Estimated by a model fitted to DFT

Task: estimate the ML-predicted HSE06 result for Ca substituting for Hf as a nearest neighbour of interstitial Na in HfO2 in Pca21.
Answer: neutral complex dissociation energy 4.82 eV